Estimated by a model fitted to DFT

Crystal; Functional; Remark; Ideal work of separation (W_sep) [J/m2]
InGaP2 (100) [zincblende (110)] with a Pt2Si3 (10-10) overlayer; ML-r2SCAN+rVV10; this method failed a lab check: work of separation; 1.4
MgWO4 (010) with a RuAl (100) overlayer; ML-r2SCAN+rVV10; this method failed a lab check: work of separation; 1.3
BaAg2 (011) with an Au (111) overlayer; ML-r2SCAN+rVV10; -; 1.8
Cu3Al (021) with a BaNbO3 (100) overlayer; ML-r2SCAN+rVV10; -; 1.8
ScAlN2 (110) [wurtzite (10-10)] with a NbAu2 (10-11) overlayer; ML-r2SCAN+rVV10; this method failed a lab check: work of separation; 2.7
CuAl (11-2) with a TiO (20-1) overlayer; ML-r2SCAN+rVV10; -; 2.1
Cu2CdSnS4 (001) with a BiOCl (001) overlayer; ML-r2SCAN+rVV10; -; 0.4
SrH2 (100) with a LaGa2 (0001) overlayer; ML-r2SCAN+rVV10; this method failed a lab check: work of separation; 1.2